Machine-learning estimates, not calculations

We ran estimated HSE06 hybrid DFT on a pair made of an interstitial Mn atom and an interstitial vanadium atom in Si (silicon) (remark: shallow levels aren't counted) and found that its charge-state transition level (0/+) referenced to the VBM is 0.79 eV.
We ran ML-predicted HSE06 hybrid DFT on a pair made of a missing N atom and an interstitial O atom (V_N–Oᵢ) in β-silicon nitride (P6₃/m) (remark: shallow levels aren't counted) and found that its charge-state transition level (3−/−) under the CBM is 0.97 eV.
We ran estimated HSE06 hybrid DFT on a pair made of a Ga dopant on a Cd site and a Zr dopant on a Cd site (Ga_Cd–Zr_Cd) in CdTe (cadmium telluride) and found that its binding energy Eb (positive = bound) for Fermi level in the middle of the gap is -0.44 eV.
We ran ML-predicted HSE06 hybrid DFT on a pair made of a Na dopant on a Zn site and an O dopant on a S site (Na_Zn–O_S) in zinc-blende ZnS (remark: shallow levels aren't counted) and found that its charge-state transition level (−/0) referenced to the VBM is 0.61 eV.
We ran ML-HSE06 hybrid DFT on a pair made of a B dopant on a Hf site and a Sc dopant on a Hf site (B_Hf–Sc_Hf) in ordered Hf₀.₅Zr₀.₅O₂ (Pc) (ordered alloy phase) and found that its binding energy Eb (positive = bound) for Fermi level in the middle of the gap is 0.02 eV.
We ran estimated HSE06 hybrid DFT on a pair made of a Mg dopant on a Ge site and an interstitial H atom (Mg_Ge–Hᵢ) in zinc-blende Si₀.₅Ge₀.₅ (ordered alloy phase) and found that its binding energy Eb (positive = bound) for neutral defects is 1.7 eV.
We ran ML-HSE06 hybrid DFT on Fe on Al's site next to a vacancy of N in wurtzite AlN (P63mc) (remark: shallow levels aren't counted) and found that its charge-state transition level (0/+) referenced to the VBM is 2.17 eV.
We ran estimated HSE06 hybrid DFT on interstitial Be next to interstitial vanadium (V, which isn't a vacancy) in theta-Al2O3 (C2/m) (remark: shallow levels aren't counted) and found that its charge-state transition level (2+/3+) referenced to the VBM is 3.82 eV.
We ran ML-estimated HSE06 hybrid DFT on migration of the Fe interstitial in ZrO₂ (zirconia) (P2₁/c) (monoclinic, charge state +1) and found that its migration barrier is 2.69 eV.
We ran estimated HSE06 hybrid DFT on a pair made of a P dopant on a Hf site and a Zr dopant on a Hf site (P_Hf–Zr_Hf) in monoclinic hafnium oxide (P2₁/c) and found that its binding energy Eb (positive = bound) for neutral defects is 0.04 eV.
When migration of the W interstitial in SnO₂ (tin dioxide) (P4₂/mnm) (rutile, charge state +2) is calculated with ML-HSE06 hybrid DFT, the migration barrier is 1.48 eV.
We ran surrogate HSE06 hybrid DFT on a pair made of a Nb dopant on a Ga site and a missing Ga atom (Nb_Ga–V_Ga) in GaN (gallium nitride) (remark: shallow levels aren't counted) and found that its charge-state transition level (0/+) referenced to the VBM is 1 eV.
We ran ML-predicted HSE06 hybrid DFT on a pair made of a Ge dopant on a Ca site and a Lu dopant on a Ca site (Ge_Ca–Lu_Ca) in α-calcium fluoride and found that its binding energy Eb (positive = bound) for (Ge_Ca-Lu_Ca) (q = +3) formed from Ge_Ca (q = +2) + Lu_Ca (q = +1) is -0.45 eV.
We ran ML-HSE06 hybrid DFT on B on W's site next to Hf on W's site in 2H-WSe2 (P63/mmc) and found that its binding energy Eb (positive = bound) for Fermi level in the middle of the gap is 0.05 eV.
When a pair made of an As dopant on an O site and a Mo dopant on a Ga site (As_O–Mo_Ga) in beta-gallium oxide is calculated with ML-predicted HSE06 hybrid DFT, the binding energy Eb (positive = bound) for (As_O-Mo_Ga) (q = +3) formed from As_O (q = +1) + Mo_Ga (q = +2) is -0.13 eV.
We ran estimated HSE06 hybrid DFT on a pair made of a Na dopant on a Si site and an interstitial Be atom (Na_Si–Beᵢ) in Si₂N₂O (disilicon dinitride oxide) (Cmc2₁) (remark: shallow levels aren't counted) and found that its charge-state transition level (2−/−) referenced to the VBM is 5.33 eV.
When Ge on Si's site next to interstitial Cr in 4H-SiC (P63mc) is calculated with estimated HSE06 hybrid DFT, the binding energy Eb (positive = bound) for (Ge_Si-Crᵢ) (q = -1) formed from Ge_Si (q = 0) + Crᵢ (q = -1) is -0.02 eV.
We ran ML-HSE06 hybrid DFT on a pair made of a F dopant on an O site and an interstitial K atom (F_O–Kᵢ) in A-lanthanum oxide and found that its binding energy Eb (positive = bound) for Fermi level at the conduction band minimum is 0.15 eV.
We ran ML-estimated HSE06 hybrid DFT on a pair made of a Nb dopant on a Ti site and a Zn dopant on a Ti site (Nb_Ti–Zn_Ti) in anatase titanium dioxide and found that its binding energy Eb (positive = bound) for Fermi level in the middle of the gap is 0.28 eV.
When migration of the vanadium interstitial in ZrSiO₄ (zirconium silicate) (I4₁/amd) (zircon-type, charge state +1) is calculated with estimated r2SCAN meta-GGA, the migration barrier is 0.72 eV.
We ran ML-predicted r2SCAN meta-GGA on vacancy-mediated Hf diffusion on the Ti sublattice in TiN (titanium nitride) and found that its migration barrier is 4.57 eV.
We ran estimated HSE06 hybrid DFT on interstitial Cu next to interstitial H in zinc-blende GaAs (F-43m) (remark: shallow levels aren't counted) and found that its charge-state transition level (0/2+) under the CBM is 0.98 eV.
When a pair made of an Al dopant on a Zn site and a Ta dopant on a Zn site (Al_Zn–Ta_Zn) in InGaZnO₄ (IGZO) (P2/m) (ordered alloy phase) is calculated with ML-predicted HSE06 hybrid DFT, the binding energy Eb (positive = bound) for (Al_Zn-Ta_Zn) (q = +2) formed from Al_Zn (q = +1) + Ta_Zn (q = +1) is -0.26 eV.
We ran ML-HSE06 hybrid DFT on a pair made of a C dopant on a N site and a Fe dopant on a B site (C_N–Fe_B) in hexagonal boron nitride and found that its binding energy Eb (positive = bound) for neutral defects is 1.14 eV.
When a pair made of a Sr dopant on a La site and an interstitial Mn atom (Sr_La–Mnᵢ) in rhombohedral lanthanum aluminate (R3̄c) is calculated with ML-HSE06 hybrid DFT (remark: shallow levels aren't counted), the charge-state transition level (+/2+) referenced to the VBM is 1.94 eV.
When Ca on Sc's site next to N on O's site in cubic Sc2O3 (Ia-3) is calculated with ML-estimated HSE06 hybrid DFT (remark: shallow levels aren't counted), the charge-state transition level (+/3+) under the CBM is 4.08 eV.
We ran estimated HSE06 hybrid DFT on a pair made of a Nb dopant on a Mg site and a Sb dopant on a Mg site (Nb_Mg–Sb_Mg) in MgO (magnesium oxide) (remark: shallow levels aren't counted) and found that its charge-state transition level (−/0) referenced to the VBM is 5.64 eV.
We ran estimated HSE06 hybrid DFT on a pair made of a B dopant on a Si site and a Lu dopant on a Si site (B_Si–Lu_Si) in quartz (silica) (P3₂21) (remark: shallow levels aren't counted) and found that its charge-state transition level (0/+) referenced to the VBM is 0.74 eV.
We ran ML-predicted HSE06 hybrid DFT on C migration by the interstitial mechanism in SnO (P4/nmm) (tetragonal, charge +4) and found that its migration barrier is 1.28 eV.
We ran ML-estimated r2SCAN meta-GGA on Zr migration by the interstitial mechanism in Y3Al5O12 (Ia-3d) (garnet, charge +4) and found that its migration barrier is 1.62 eV.
We ran ML-HSE06 hybrid DFT on a pair made of an interstitial C atom and an interstitial H atom (Cᵢ–Hᵢ) in cuprite cuprous oxide (remark: shallow levels aren't counted) and found that its charge-state transition level (−/0) referenced to the VBM is 1.18 eV.
When a pair made of a Ni dopant on a Mo site and a P dopant on a S site (Ni_Mo–P_S) in 2H-molybdenum disulfide is calculated with ML-estimated HSE06 hybrid DFT (remark: shallow levels aren't counted), the charge-state transition level (−/0) referenced to the VBM is 0.1 eV.